Machine-learning estimates for possibly hypothetical materials (not simulated directly):

With an ML model of a dielectric-dependent hybrid + spin-orbit coupling, we obtain for the BaZrO3/Ba0.5Pb0.5Zr0.5Sn0.5O3 interface, strained to Ba0.5Pb0.5HfO3 (001) (remark: this method failed a lab check) an electron barrier from BaZrO3 into Ba0.5Pb0.5Zr0.5Sn0.5O3 of -0.2 eV.
Calculations on Si26.6Al8.3Ti1.1O56.3N7.7 glass with ML-r²SCAN (remark: a learned potential made the glass) yield a formation energy E_f of -2.7 eV per atom.
Calculations on Bi4Nb3 [Amm2, #38] with ML-r²SCAN yield a compression modulus of 75 GPa.
Calculations on the 4H-SiC(000-1)–Cr interface with ML-r2SCAN with HSE06 band edges (remark: this method failed a lab check) yield a Schottky barrier height for electrons of 1.2 eV.
Calculations on a barium self-interstitial (Ba_i) in BaMg5P4 [P-3m1, #164] (defect formation energy minimized over growth conditions) with ML-r2SCAN with HSE06 band edges (remark: further charges may be stable) yield a defect formation energy with EF halfway between the VBM and CBM of 3.4 eV.
With ML-r²SCAN, we obtain for NaBaSb [P-62m, #189] (at T = 300 K) a κL (isotopically pure) of 1.9 W/(m·K).
Calculations on BrF [Cmc21] with ML-HSE06 yield a predicted band gap of 3.0 eV.
With ML-r²SCAN, we obtain for Cs6Rb2MoZnO8 [Pc, #7] a mean κ_lat at 300 K with no phonon–isotope scattering (r2SCAN phonon BTE) of 0.5 W/(m·K).
With ML-r2SCAN+rVV10 with HSE06 band edges, we obtain for Li(110) on SrF2(111) a Schottky barrier height for electrons of 1.5 eV.
With ML-r²SCAN, we obtain for Sr3In8Al3 [Immm, #71] an elastic shear modulus of 21 GPa.
With ML-HSE06+D3, we obtain for magnesium gallium selenide [P-4n2, #118] a predicted band gap of 2.2 eV.
Calculations on SiCN:H glass (23 at.% Si, 16 at.% C, 19 at.% N and 42 at.% H, mass density 1.943 g cm⁻³) with ML-r2SCAN+rVV10 (remark: a learned potential made the glass) yield a ΔEf of -0.4 eV per atom.
Calculations on a Pt2Co(01-12) slab [P-3m1, #164] with ML-RPBE yield a surface energy per unit area of 1.4 J m⁻².
With ML-r2SCAN+rVV10 with HSE06 band edges, we obtain for P41212 Ti5Si4(001) on P42/mnm CoF2(110) (remark: this method failed a lab check) a Schottky barrier height for electrons of 2.3 eV.
With ML-r2SCAN+rVV10, we obtain for K(110) on TaSi2(11−21) (remark: this method failed a lab check) an interfacial cleavage energy of 1.0 J m⁻².
Calculations on Te3As4P4S9 [R3m, #160] with ML-r²SCAN yield a high-frequency relative permittivity of 8.
Calculations on CaAgSi2 [Pnma, #62] with ML-r²SCAN yield a ħω_p of 3.3 eV.
Calculations on the Nb(110)/Cu2S(100) interface with ML-r2SCAN+rVV10 with HSE06 band edges (remark: this method failed a lab check) yield a Schottky barrier height for electrons of 0.7 eV.
Calculations on Y3Mn2CoTe3As4 [I-42m, #121] with ML-r2SCAN+rVV10 yield a compression modulus of 66 GPa.
Calculations on a BaPtIn(100) slab [Pnma, #62] with ML-r²SCAN yield a surface energy per unit area of 0.7 J m⁻².
Calculations on the HfO2–Lu3Ni interface, with 7 interfacial O atoms per nm² with ML-r²SCAN (remark: a learned potential made the glass) yield an unrelaxed work of separation of 3.9 J m⁻².
With ML-r2SCAN+rVV10, we obtain for a BeAlSbSe(122) slab [Pmn2_1, #31] a surface energy per unit area of 0.6 J m⁻².
With ML-HSE06 + spin-orbit coupling, we obtain for the In0.125Ga0.875Sb/In0.3125Al0.375Ga0.3125As0.3125Sb0.6875 interface, strained to InAs (001) (remark: this method failed a lab check) an electron barrier from In0.125Ga0.875Sb into In0.3125Al0.375Ga0.3125As0.3125Sb0.6875 of 0.0 eV.
Calculations on W21.6Zr3.2Al1.6O73.6 glass with ML-r2SCAN+rVV10 (remark: a learned potential made the glass) yield a Young's modulus of 41 GPa.